Values estimated by a neural network for possibly hypothetical materials:

| Crystal | Method | Remark | E_c − E_F at the interface [eV] |
|---|---|---|---|
| monolayer antimonene supported on PdBi2 | ML-r2SCAN+rVV10 with HSE06 band edges | this method failed a lab check | 0.55 |
| monolayer arsenene supported on VTe2 | ML-r2SCAN+rVV10 with HSE06 band edges | this method failed a lab check | 1.19 |
| monolayer BiOBr supported on TaC (100) | ML-r2SCAN+rVV10 with HSE06 band edges | this method failed a lab check | -0.59 |
| monolayer MoTe2 supported on Pd (110) | ML-r2SCAN+rVV10 with HSE06 band edges | this method failed a lab check | 0.85 |
| monolayer WSe2 supported on Sc (0001) | ML-r2SCAN+rVV10 with HSE06 band edges | this method failed a lab check | 0.69 |
| monolayer antimonene supported on AuAl2 (111) | ML-r2SCAN+rVV10 with HSE06 band edges | this method failed a lab check | 0.73 |
| monolayer PtS2 supported on NiAl (110) | ML-r2SCAN+rVV10 with HSE06 band edges | this method failed a lab check | 1.22 |
| monolayer arsenene supported on IrO2 (110) | ML-r2SCAN+rVV10 with HSE06 band edges | this method failed a lab check | 0.66 |
| monolayer BiOI supported on VN (100) | ML-r2SCAN+rVV10 with HSE06 band edges | this method failed a lab check | -0.51 |
| monolayer SnS2 supported on Ag (100) | ML-r2SCAN+rVV10 with HSE06 band edges | this method failed a lab check | 0.15 |
| monolayer MoSSe (S side down) supported on graphite | ML-r2SCAN+rVV10 with HSE06 band edges | this method failed a lab check | 0.21 |
| monolayer ZrS3 on Pt3Sn(111) | ML-r2SCAN+rVV10 with HSE06 band edges | this method failed a lab check | 0.22 |
| monolayer BiOBr supported on VTe2 | ML-r2SCAN+rVV10 with HSE06 band edges | this method failed a lab check | -0.01 |
| monolayer GaTe supported on As (0001) | ML-r2SCAN+rVV10 with HSE06 band edges | this method failed a lab check | 0.68 |
| monolayer SnSe on Ir(100) | ML-r2SCAN+rVV10 with HSE06 band edges | this method failed a lab check | 0.59 |